Surrogate-model predictions

Crystal & Case & Functional & Activation energy for migration [eV] \\
\hline
3C-SiC & P(i), q = +5 & ML-predicted r2SCAN & 3.95 \\